AlCdSSb (space group I41/amd) / ML-r2SCAN / valence-band hole effective mass: 0.4 m₀
O3RbReSe (space group P21/c) / ML-r2SCAN / valence-band hole effective mass: 6 m₀
SrSO4 (space group P21/c) / ML-r2SCAN / valence-band hole effective mass: 9 m₀
AlCeFeO5 (space group Pmn21) / ML-r2SCAN / valence-band hole effective mass: 3.0 m₀
In(TeO3)Br (space group P21/c) / ML-r2SCAN / valence-band hole effective mass: 3 m₀
Cl6CsPuSn (space group Cc) / ML-r2SCAN+rVV10 / valence-band hole effective mass: 37 m₀
Cs2WBr2Cl4 (space group I4/mmm) / ML-r2SCAN+U+rVV10 / valence-band hole effective mass: 5 m₀
Li3Ni2Fe2O8 (space group P42/nbc) / ML-r2SCAN+U / valence-band hole effective mass: 1.4 m₀
AgBe2F6Tl (space group C2/c) / ML-r2SCAN / valence-band hole effective mass: 16 m₀
RbCaCrBr6 (space group P312) / ML-r2SCAN+U+rVV10 / valence-band hole effective mass: 8 m₀
MgO3Si (space group P21/m) / ML-r2SCAN+rVV10 / valence-band hole effective mass: 4 m₀
Ba4O36Pd3Ra8Ti9 (space group P31m) / ML-r2SCAN / valence-band hole effective mass: 5 m₀
Cs2KBa2F7 (space group I4/mmm) / ML-r2SCAN+rVV10 / valence-band hole effective mass: 4 m₀
Li3SbSe3 (space group P213) / ML-r2SCAN+rVV10 / valence-band hole effective mass: 3 m₀
Cl6RbSeTl (space group P312) / ML-r2SCAN+rVV10 / valence-band hole effective mass: 16 m₀
Ca2MnTiO6 (space group I4/m) / ML-r2SCAN+U / valence-band hole effective mass: 2.4 m₀